1. (10-11) Li6AlCl9 surface (P-31m), from the bulk band edges: ML-HSE06 hybrid DFT ionization energy 8.5 eV
2. (100) AgCoPO4 surface (Cmcm), from the bulk band edges: ML-HSE06 hybrid DFT ionization energy 7.3 eV
3. (151) lutetium borate surface (Cmcm), from the bulk band edges: ML-r2SCAN meta-GGA ionization energy 6.6 eV
4. (010) CsCuTiSe3 surface (Cmcm), from the bulk band edges: ML-r²SCAN+rVV10 ionization energy 1.8 eV
5. (001) Mn2V2FeP2O8F6 surface (P-1), from the bulk band edges: ML-r²SCAN+U ionization energy 6.6 eV
6. Sr3ZrO5 (C2/m), (11-1) surface, from the bulk band edges: ML-r2SCAN meta-GGA ionization energy 4.2 eV
7. (11-1) PN3 surface (C2/m), from the bulk band edges: ML-HSE06 hybrid DFT ionization energy 7.8 eV
8. (110) Ca(LuF4)F surface (C2/c), from the bulk band edges: ML-HSE06 hybrid DFT ionization energy 9.9 eV
9. (100) scandium tantalate surface (I41/a), from the bulk band edges: ML-r2SCAN meta-GGA ionization energy 7.9 eV
10. (11-1) LaSO4Cl surface (C2/m), from the bulk band edges: ML-HSE06 hybrid DFT ionization energy 8.9 eV
11. (110) K4Mn2O6S2·3H2O surface (C2/c), from the bulk band edges: ML-r2SCAN meta-GGA ionization energy 4.1 eV
12. (010) Ni(OH)F surface (P21/c), from the bulk band edges: ML-HSE06 hybrid DFT ionization energy 6.9 eV
13. (130) Sn2OIF surface (Cccm), from the bulk band edges: ML-r2SCAN meta-GGA ionization energy 5.3 eV
14. (100) Mo5O12 surface (Ia-3d), from the bulk band edges: ML-HSE06 hybrid DFT ionization energy 6.7 eV
15. SrZn(SiO3)2 (R-3), (10-14) surface, from the bulk band edges: ML-HSE06 hybrid DFT ionization energy 8.1 eV
16. (001) Sr4MgNiMo2O12 surface (P-1), from the bulk band edges: ML-HSE06 hybrid DFT ionization energy 5.4 eV
17. (101) GaBF4 surface (I-42m), from the bulk band edges: ML-HSE06 hybrid DFT ionization energy 8.2 eV
18. (010) Al11O15N surface (P1), from the bulk band edges: ML-HSE06 hybrid DFT ionization energy 7.8 eV
19. RbSn3As3 (Pnma), (001) surface, from the bulk band edges: ML-r2SCAN meta-GGA ionization energy 2.9 eV
20. (10-14) BaY2O(BO3)2 surface (R32), from the bulk band edges: ML-HSE06 hybrid DFT ionization energy 6.5 eV
21. MgTe (I41/amd), (112) surface, from the bulk band edges: ML-r²SCAN+rVV10 ionization energy 5.7 eV
22. (100) cysteine surface (P-1), from the bulk band edges: ML-HSE06 hybrid DFT ionization energy 6.3 eV
23. (100) CaInNbO5 surface (C2/c), from the bulk band edges: ML-HSE06 hybrid DFT ionization energy 7.5 eV
24. (10-11) Sc3MnO6 surface (R-3), from the bulk band edges: ML-HSE06 hybrid DFT ionization energy 5.7 eV